Machine-learning estimates for materials that may not exist

According to ML-rev-vdW-DF2, Al2SSe2 in I4_1md has a formation energy from the elements of -0.92 eV per atom.
At the ML-r2SCAN+U level, Pr2W2O9 in P2_1/c shows a formation energy from the elements of -2.96 eV per atom.
At the ML-r2SCAN+rVV10 level, LiZnInHg3Se6 in P-1 shows a formation energy from the elements of -0.56 eV per atom.
According to ML-r2SCAN+rVV10, InSnSiN3 in Pna21 has a formation energy from the elements of -0.48 eV per atom.
At the ML-r2SCAN level, Ba3Cd2Sb5Se10F5 in Cmmm shows a formation energy from the elements of -1.56 eV per atom.
According to ML-HSE06, SrCr3O9 in C2 has a formation energy from the elements of -1.99 eV per atom.
At the ML-HSE06 level, RbH3Cl4 in P1 shows a formation energy from the elements of -0.95 eV per atom.
According to ML-r2SCAN+rVV10, Ca6RhSb2 in P-62m has a formation energy from the elements of -0.79 eV per atom.
According to ML-r2SCAN, In2AgPd12Rh in P4/mmm has a formation energy from the elements of -0.21 eV per atom.
According to ML-r2SCAN+rVV10, NaSr2BiTe in P4/nmm has a formation energy from the elements of -1.33 eV per atom.
According to ML-r2SCAN, Ti2VB6 in P6/mmm has a formation energy from the elements of -0.99 eV per atom.
According to ML-r2SCAN, K4Hf7Ge9OsO36 in P-1 has a formation energy from the elements of -2.52 eV per atom.